Estimates, from a fitted model

Columns: ML-estimated lattice constant c [Å]; ML-estimated volume per atom [Å³]; ML-estimated bulk modulus B [GPa]; ML-estimated Youngs modulus [gigapascals]
LiBa₂LaTi₄O₁₂ (space group I4/mcm): 14.13 12.25 135 198
KSmSe2 (space group R-3m): 24.08 29.9 37.8 58
ZnB₂H₈ (space group P4̄n2): 6.21 10.34 12.6 16.9
MgCu₃H₆O₆F₂ (space group P3̄m1): 5.93 9.05 61 88
CaNdAsO (space group P4/nmm): 13.14 21.3 77 106
LiInAg2F6 (space group R-3m): 16.38 13.14 56 50
TiHf₂ (space group P6₃/mmc): 6.34 20.9 103 126
LiHgCoF₆ (space group P3̄1c): 8.21 12.19 55 52
ReLi2Cl6 (space group R-3): 14.24 21.8 21.2 26.6
K₉SmTe₆ (space group I4/m): 9.70 40.9 17.1 21.2
Cr₀.₆Fe₁.₄As (space group P6̄2m): 4.231 12.87 137 156
MgSb (space group P6₃/mmc): 7.53 27.1 40.8 56
CaAgSeF (space group P4/nmm): 9.04 18.48 64 78
BaSi₃Ti (space group I4mm): 9.29 20.5 70 132
PbI₁.₇F₀.₃ (space group P6₃mc): 10.36 36.9 18.5 19.7
TlGaSeTe (space group I4̄2d): 7.62 28.5 27.5 37.5